# Values estimated by a neural network for known or invented materials (not calculations)

With ML-r2SCAN+rVV10, we obtain for triclinic C$_{18}$H$_{15}$Cl$_{3}$CoN$_{2}$ [P$\bar{1}$] a ΔH$_{f}$ of -0.12 eV per atom.
With ML-r2SCAN+rVV10 with HSE06 band edges, we obtain for molybdenum(110) bonded to tungsten trioxide ($\bar{1}$01) an n-type Schottky barrier height of -0.07 eV.